Mn2RhGe2 (C2/m) by ML-r²SCAN => interband ε2 (5 eV) 9.4
Hf3TiSn2Pb6 (P-1) by ML-r²SCAN => interband ε2 (5 eV) 9.5
AgAuAl (Pnma) by ML-r²SCAN => interband ε2 (5 eV) 3.99
Rh3Ag (Pm-3m) by ML-r²SCAN => interband ε2 (5 eV) 4.13